Machine-learning estimates, not calculations

m-hafnium oxide, Al-on-Hf substitution neighboring a Se-on-O substitution by ML-estimated HSE (remark: shallow levels aren't counted) → E(5+/7+) - E_VBM 0.54 eV
4H-silicon carbide, Mn_i migration, charge state 0 by ML-r²SCAN → migration barrier 2.43 eV